Estimates, from a fitted model

For each compound: ML-estimated Debye characteristic temperature [kelvin]; ML-estimated bulk modulus [GPa]; ML-estimated highest phonon frequency [cm⁻¹]; ML-estimated energy of formation [eV/atom]
Mn0.8Fe0.2B 754 220 780 -0.41
CsAlS2 187 21 519 -1.6
Co0.2Ni0.8Zn3 (Pm-3m) 352 110 256 -0.21
GePt3 237 230 213 -0.40
Au0.5Pt0.5Te2 187 53 171 -0.18
SRh2Sn 280 140 360 -0.54
Y0.06Zr1.94Sb 259 110 250 -0.8
Nd4Ge3Se12 225 50 281 -1.3
Ba0.92Ni4Sb1.99Sn10.01 (Im-3) 252 80 210 -0.32
Zr1.74Nb0.26AlC 517 140 589 -0.77
Ca2ScIrO6 496 170 747 -2.7
Ba2FeReS6 245 56 422 -1.3
TaHg2N 184 100 500 -0.23
YAu3 186 110 157 -0.66
MnCo0.98Ni0.02Ge 375 120 312 -0.26
FeN2O6 284 27 1610 -0.62
Ag4SiP8 307 72 550 -0.12
LaPbPt 195 90 151 -0.9
O6Y11SeGe 364 110 427 -2.4
AgCuBeSnS4 301 71 559 -0.57
HoCrSb (F-43m) 243 73 210 -0.66
V0.26Nb0.74 283 160 253 -0.02
CrTlO2 320 120 564 -1.7
Zn2AgPd 243 120 196 -0.33